Surrogate-model predictions

Within surrogate r2SCAN+rVV10, NaCl(100) with a SrSnO3(010) overlayer is found to have a work of separation of 1.09 J/m².
Within surrogate r2SCAN+rVV10, the diamond-structured C(111)/Bi(0001) interface (remark: this method failed its lab check) is found to have a work of separation of 0.39 J/m².
the AlF3(11−20)/Pt(001) interface was studied in surrogate r2SCAN+rVV10 (remark: this method failed a lab check: a work of adhesion's change between two substrates), where its work of separation equals 0.28 J/m².
P6/mmm ScB2(11-20) on F-43m GaP(100) was studied in surrogate r2SCAN+rVV10 (remark: this method failed a lab check: work of separation), where its work of separation equals 2.59 J/m².
Pm-3n V3Ge(111) on P-3m1 MgBe2N2(0001) was studied in surrogate r2SCAN+rVV10 (remark: this method failed a lab check: work of separation), where its work of separation equals 1.79 J/m².
Within surrogate r2SCAN+rVV10, Hf2Si(101) with a Fe(110) overlayer is found to have a work of separation of 3.57 J/m².
Within surrogate r2SCAN+rVV10, Nb3Pt(100) with an Y2C(10-14) overlayer is found to have a work of separation of 3.03 J/m².
LuPd(100) with a LiGa(100) overlayer was studied in surrogate r2SCAN+rVV10, where its work of separation equals 2.17 J/m².
Within surrogate r2SCAN+rVV10, PrPt2(110) with a MnPt(110) overlayer is found to have a work of separation of 3.21 J/m².
Within surrogate r2SCAN+rVV10, SnO2(101) with an Al(100) overlayer (remark: this method failed a lab check: work of separation) is found to have a work of separation of 2.69 J/m².
P4/nmm InBi(001) on F-43m TmNiSb(110) was studied in surrogate r2SCAN+rVV10 (remark: this method failed a lab check: work of separation), where its work of separation equals 1.1 J/m².
Within surrogate r2SCAN+rVV10, Fd-3m LaPt2(110) on Fm-3m ErAs(100) is found to have a work of separation of 2 J/m².
Within surrogate r2SCAN+rVV10, Pb(001) on Y2Si2O7(110) (thortveitite structure) (remark: this method failed a lab check: a work of adhesion's change between two substrates) is found to have a work of separation of 0.46 J/m².
Sr4As2O(001) with a Na(100) overlayer was studied in surrogate r2SCAN+rVV10 (remark: this method failed a lab check: work of separation), where its work of separation equals 0.42 J/m².
Pnma GdAlO3(001) on Fm-3m LiBr(110) was studied in surrogate r2SCAN+rVV10, where its work of separation equals 1.3 J/m².
Within surrogate r2SCAN+rVV10, Pnma SrHfO3(101) on F-43m BeTe(100) is found to have a work of separation of 1.91 J/m².
Within surrogate r2SCAN+rVV10, Pbcn Mo2C(010) on Pnnm RuSb2(010) (remark: this method failed a lab check: work of separation) is found to have a work of separation of 2.63 J/m².
Within surrogate r2SCAN+rVV10, P-62m Pd2Si(10-10) on Fm-3m Al(100) is found to have a work of separation of 2.91 J/m².
Within surrogate r2SCAN+rVV10, IrSi(011) with a Ti5Te4(110) overlayer is found to have a work of separation of 1.47 J/m².
Within surrogate r2SCAN+rVV10, Ni3Se2(10-11) with a FeRh(110) overlayer is found to have a work of separation of 2.27 J/m².
P63/mmc Tm(0001) on P-3m1 Hf2N2S(01-11) was studied in surrogate r2SCAN+rVV10 (remark: this method failed a lab check: work of separation), where its work of separation equals 2.6 J/m².
TiRu(110) with a Ti6O(0001) overlayer was studied in surrogate r2SCAN+rVV10, where its work of separation equals 4.83 J/m².
ThSe2(001) with a PtSn(10-11) overlayer was studied in surrogate r2SCAN+rVV10 (remark: this method failed a lab check: work of separation), where its work of separation equals 1.51 J/m².
Within surrogate r2SCAN+rVV10, NbP(001) with an YNi2(100) overlayer is found to have a work of separation of 3.6 J/m².
TmOI(001) with a SnF3(100) overlayer was studied in surrogate r2SCAN+rVV10, where its work of separation equals 0.16 J/m².
Within surrogate r2SCAN+rVV10, CdTe(110) with a CeO2(110) overlayer is found to have a work of separation of 0.45 J/m².
Within surrogate r2SCAN+rVV10, ZnTe(110) with a VB2(10-12) overlayer (remark: this method failed a lab check: work of separation) is found to have a work of separation of 1.77 J/m².
P-3m1 HfTe2(0001) on I-42d CuGaSe2(110) was studied in surrogate r2SCAN+rVV10 (remark: this method failed a lab check: work of separation), where its work of separation equals 0.22 J/m².
NiGe(001) with a Cu2GeTe3(121) overlayer was studied in surrogate r2SCAN+rVV10, where its work of separation equals 1.25 J/m².
ScAl3N4(010) [wurtzite (11-20)] with an Ag2SO4(001) overlayer was studied in surrogate r2SCAN+rVV10, where its work of separation equals 1.59 J/m².
Within surrogate r2SCAN+rVV10, P63mc MoN(10-10) on Pm-3m LaPd3(110) is found to have a work of separation of 2.89 J/m².
Within surrogate r2SCAN+rVV10, CsF(100) with a tetragonal PbTiO3(100) overlayer is found to have a work of separation of 0.59 J/m².